{"compound": "glassy 65.9SiO2-13.6Al2O3-20.5CaO (mol%)", "method": "ML-r²SCAN with HSE06's shift", "remark": "a learned potential made the glass; this method failed a lab check", "estimated optical band gap (Tauc) [eV]": 6.70}
{"compound": "Cs2Tl2Sn3Se2Br10", "space_group": "P-1", "method": "ML-r²SCAN+rVV10", "m_e* [mₑ]": 0.60}
{"compound": "La3Cu2In3", "space_group": "P-62m", "method": "ML-r²SCAN", "shear modulus [GPa]": 23.1}
{"compound": "Ti6InSb", "space_group": "Pm-3", "system": "(110) surface", "method": "ML-r²SCAN+rVV10", "specific surface energy [J m-2]": 2.05}
{"compound": "Fm-3m Co2FeAl(111) on F-43m ZnS(100), fit 2", "method": "ML-r²SCAN+rVV10 with HSE06 band edges", "remark": "this method failed a lab check", "barrier height Φ_Bn [eV]": 1.72}
{"compound": "Fr2GdLuO4(11-3) slab", "space_group": "P2/m", "method": "ML-r²SCAN+rVV10", "specific surface energy [J m-2]": 0.64}
{"compound": "Al2BiSb", "space_group": "I-42d", "method": "ML-r²SCAN", "hole effective mass [mₑ]": 0.36}
{"compound": "glassy 33.3Al2O3-61.1SnO2-5.6In2O3 (mol%)", "method": "ML-r²SCAN", "remark": "a learned potential made the glass", "static dielectric constant ε_0": 12.1}